Ba₄GaSn₆Pd₇Rh₂ (space group P4̄m2) by ML-DFT (r2SCAN) => lowest volume plasmon energy Ep 11.3 eV
Ca₂In₃AgSn₄ intermetallic (space group P4̄m2) by ML-DFT (r2SCAN) => lowest volume plasmon energy Ep 11.8 eV
La₆Al₄Si₃Pt₁₆ (space group P6̄m2) by ML-DFT (r2SCAN) => lowest volume plasmon energy Ep 13.3 eV
Lu₁₂Ni₆Ge (lutetium nickel germanide) (space group Im3̄) by ML-DFT (r2SCAN) => lowest volume plasmon energy Ep 14.0 eV
BaMg₂AlZnPd₂ (space group R3̄m) by ML-DFT (r2SCAN) => lowest volume plasmon energy Ep 10.2 eV
SrAgSi₃ (strontium silver silicide) (space group I4mm) by ML-DFT (r2SCAN) => lowest volume plasmon energy Ep 14.1 eV
Ca₃Pd₂N₃ (calcium palladium nitride) (space group Cmcm) by ML-DFT (r2SCAN) => lowest volume plasmon energy Ep 8.6 eV
Hf₄InC₂Se (space group P6̄m2) by ML-DFT (r2SCAN) => lowest volume plasmon energy Ep 18.8 eV
LaPtRhAu intermetallic (space group Imm2) by ML-DFT (r2SCAN) => lowest volume plasmon energy Ep 11.2 eV
MgSc₃Al₅Ag₅Pd₃ (space group Pbam) by ML-DFT (r2SCAN) => lowest volume plasmon energy Ep 12.5 eV
BaMg2W (space group Cmcm) by ML-DFT (r2SCAN) => lowest volume plasmon energy Ep 9.5 eV
Nb₅Al₃ intermetallic (space group I4/mcm) by ML-DFT (r2SCAN) => lowest volume plasmon energy Ep 19.2 eV
AgGa2Si9 (space group P4/mmm) by ML-DFT (r2SCAN) => lowest volume plasmon energy Ep 16.9 eV
LaOs₂RhGa₄ intermetallic (space group R3̄m) by ML-DFT (r2SCAN) => lowest volume plasmon energy Ep 16.1 eV
SrNiAlP (space group P4/nmm) by ML-DFT (r2SCAN) => lowest volume plasmon energy Ep 14.0 eV
Y2Ir3CuMo4 (space group P-4m2) by ML-DFT (r2SCAN) => lowest volume plasmon energy Ep 13.5 eV
Fe₃IrIn intermetallic (space group Cmmm) by ML-DFT (r2SCAN) => lowest volume plasmon energy Ep 16.1 eV
CeHg intermetallic (space group Pm3̄m) by ML-DFT (r2SCAN) => lowest volume plasmon energy Ep 10.7 eV
LaPd3Bi2 (space group P6/mmm) by ML-DFT (r2SCAN) => lowest volume plasmon energy Ep 11.2 eV
SmPdZn intermetallic (space group P6̄2m) by ML-DFT (r2SCAN) => lowest volume plasmon energy Ep 12.4 eV
Mn₄Ni₇Sn₆ intermetallic (space group Im3̄m) by ML-DFT (r2SCAN) => lowest volume plasmon energy Ep 15.3 eV
Ni₃AgAs₃ (nickel silver arsenide) (space group P2/m) by ML-r2SCAN+rVV10 => lowest volume plasmon energy Ep 17.9 eV
Y2Ag5Ga2 (space group P4/mmm) by ML-DFT (r2SCAN) => lowest volume plasmon energy Ep 11.3 eV
NiRh₅Ga₂ intermetallic (space group R3̄m) by ML-DFT (r2SCAN) => lowest volume plasmon energy Ep 19.0 eV